compound, space group, method, energy separation between the two highest valence bands [eV]
LaSb3O9, P21/m, ML-r2SCAN, 0.01